Surrogate-model predictions

monoclinic gallia, complex of the vanadium interstitial and Si incorporated on the O sublattice by surrogate DFT-HSE06 (remark: shallow levels aren't counted) → transition level above valence band (0/-1) 3.84 eV
rutile SnO2, interstitial Cr atom immediately neighbouring a single Ti atom replacing Sn by ML-predicted HSE06 → binding energy (positive if they attract) (Ti_Sn(0) + Cr_i(+2) → Ti_Sn–Cr_i(+2)) 0.56 eV